At the ML-DFT (r2SCAN) level, K2B2S5 (Pbcn, orthorhombic) (temperature: 300) shows a mean lattice thermal conductivity with one isotope of each element at 300 K by the Boltzmann equation in r2SCAN of 0.50 W/(m K).